Estimates for ideal, clean interfaces

ML-r²SCAN+rVV10 run on Fm-3m BaF2(111)/P6_3/mmc Na3As(0001) interface finished: work of separation = 0.44 J/m²
ML-r²SCAN+rVV10 run on Fd-3m ZnGa2O4(100)/F-43m ZnSe(100) interface finished: work of separation = 1.72 J/m²
ML-r²SCAN+rVV10 run on P4/nmm BaZrN2(001)/R-3m Ba2NF(01-12) interface finished: work of separation = 0.51 J/m²
ML-r²SCAN+rVV10 run on Cmce Ga(001)/P6_3/mmc WSe2(0001) interface (remark: this method failed a lab check: work of separation) finished: work of separation = 0.44 J/m²
ML-r²SCAN+rVV10 run on Fm-3m ZrB12(100)/Fm-3m ScSe(100) interface finished: work of separation = 2.16 J/m²
ML-r²SCAN+rVV10 run on Imma BaAg2(011)/P-3m1 SrMg2Sb2(10-11) interface (remark: this method failed a lab check: work of separation) finished: work of separation = 0.73 J/m²
ML-r²SCAN+rVV10 run on I-43d Y2C3(100)/I-42m Cu2CdGeSe4(001) interface (remark: this method failed a lab check: work of separation) finished: work of separation = 2.19 J/m²
ML-r²SCAN+rVV10 run on P63/mmc NiAs(10-11) on P21/c Ca3WO6(001) (remark: this method failed a lab check: work of separation) finished: work of separation = 1.34 J/m²
ML-r²SCAN+rVV10 run on P6_3/mmc Zr2InN(10-10)/Fm-3m Ni(100) interface finished: work of separation = 2.64 J/m²
ML-r²SCAN+rVV10 run on Im-3m Cs(111) on Pnma SrCaSn(001) (remark: this method failed a lab check: work of separation) finished: work of separation = 0.44 J/m²
ML-r²SCAN+rVV10 run on Fd-3m LiGa(110) on I4/m Hf5Te4(100) finished: work of separation = 0.7 J/m²
ML-r²SCAN+rVV10 run on Imma BaAg2(011)/Pm-3m HfIr3(111) interface finished: work of separation = 2.17 J/m²
ML-r²SCAN+rVV10 run on P4/mbm Nb3B2(100) on I-42d AgGaS2(110) (remark: this method failed a lab check: work of separation) finished: work of separation = 2.6 J/m²
ML-r²SCAN+rVV10 run on Pna2_1 ZnGeN2(100)/F-43m SiC(111)A interface finished: work of separation = 3.52 J/m²
ML-r²SCAN+rVV10 run on Pm-3m ZrRh3(111)/Pm-3m ZrIr3(100) interface finished: work of separation = 4.96 J/m²
ML-r²SCAN+rVV10 run on Fm-3m Co2FeSi(111)/Im-3m Fe(100) interface finished: work of separation = 5.57 J/m²